Within ML-r2SCAN meta-GGA, CaNi7Te4 (Immm) is found to have an intraband plasma frequency of 2.72 eV. Within ML-r2SCAN meta-GGA, SrCa2Ni3Sb3 (P42/mmc) is found to have an intraband plasma frequency of 3.03 eV. La6IrZn5 (Cmmm) was studied in ML-r2SCAN meta-GGA, where its intraband plasma frequency equals 3.13 eV. Within ML-r2SCAN+rVV10, CoNbTe4 (Pmn21) is found to have an intraband plasma frequency of 1.33 eV. Within ML-r2SCAN meta-GGA, W7Ti (Im-3m) is found to have an intraband plasma frequency of 5.99 eV. Within ML-r2SCAN meta-GGA, MnHg4Zn2Sn (P4/mmm) is found to have an intraband plasma frequency of 6.00 eV. HfMgCuIn (P3m1) was studied in ML-r2SCAN meta-GGA, where its intraband plasma frequency equals 3.37 eV. Ca8CuGa2 (C2/m) was studied in ML-r2SCAN meta-GGA, where its intraband plasma frequency equals 1.91 eV. Within ML-r2SCAN meta-GGA, NbV8Cr6Mo6W (Fm-3m) is found to have an intraband plasma frequency of 4.56 eV. Within ML-r2SCAN meta-GGA, Be4Zn4Cu6SiNi5 (P-4m2) is found to have an intraband plasma frequency of 5.98 eV. Within ML-r2SCAN meta-GGA, ZnMg2Sn2 (Cmmm) is found to have an intraband plasma frequency of 8.24 eV. Within ML-r2SCAN meta-GGA, TiIrGe (Pnma) is found to have an intraband plasma frequency of 2.56 eV.